Machine-learning estimates, not calculations

Q: What does estimated r²SCAN+rVV10 give for Ibam Ba2ZnBi2(010) covered by Cmmm Ta5B6(010) (remark: this method failed a lab check: work of separation)?
A: The separation work is 1.5 J m⁻².

Task: estimate the estimated r²SCAN+rVV10 result for C2/c ZrMo2O8(001) covered by P21/c Pt5Se4(001) (remark: this method failed a lab check: work of separation).
Answer: separation work 0.4 J m⁻²

Q: What does estimated r²SCAN+rVV10 give for Fm-3m LaMg3(111) covered by Pm-3m TmTl(111)?
A: The separation work is 2.3 J m⁻².

Task: estimate the estimated r²SCAN+rVV10 result for P63/mcm Zr5Al3C(10-10) covered by P21/m ZrTe3(10-1).
Answer: separation work 1.8 J m⁻²

Q: What does estimated r²SCAN+rVV10 give for the Pt(111)–Ti2N(111) (anti-rutile type) interface (remark: this method has passed no lab check, and failed one on pairs that react)?
A: The ideal work of separation (W_sep) is 4.3 J m⁻².

Q: What does estimated r²SCAN+rVV10 give for Pm-3n V3Ge(110) on Pm-3m NbRh3(110)?
A: The separation work is 6.2 J m⁻².

Task: estimate the estimated r²SCAN+rVV10 result for R-3 ZnPdF6(0001) covered by R-3c IrF3(0001).
Answer: separation work 2.4 J m⁻²

Task: estimate the estimated r²SCAN+rVV10 result for Fm-3m Fe3Al(110) on Pm-3m ScPt(111).
Answer: separation work 3.3 J m⁻²

Task: estimate the estimated r²SCAN+rVV10 result for I222 Ag2BaSnSe4(010) on Cmc21 BaZnF4(110).
Answer: separation work 0.5 J m⁻²

Task: estimate the estimated r²SCAN+rVV10 result for P-3m1 Ag2F(10-10) on Cmcm Sr3Sn2O7(100) (remark: this method failed a lab check: work of separation).
Answer: separation work 1.2 J m⁻²

Task: estimate the estimated r²SCAN+rVV10 result for Fd-3m Ge(111) covered by Cmcm CaAg(010) (remark: this method failed a lab check: work of separation).
Answer: separation work 1.9 J m⁻²

Task: estimate the estimated r²SCAN+rVV10 result for P4/mmm FePt(100) covered by Pm-3m Pd3Sn(100).
Answer: separation work 4 J m⁻²